glassy Se44Si36Ga14Te6
functional: an ML model of a learned potential
density ρ: 3.76 g/cm³

amorphous As29Si15Ge9S35Se12
functional: an ML model of a learned potential
density ρ: 3.01 g/cm³

amorphous Si44Al35Sr12Mg9 oxynitride with 13% N
functional: an ML model of a learned potential
density ρ: 2.92 g/cm³

amorphous Y50Si46Al4 oxide
functional: an ML model of a learned potential
density ρ: 3.89 g/cm³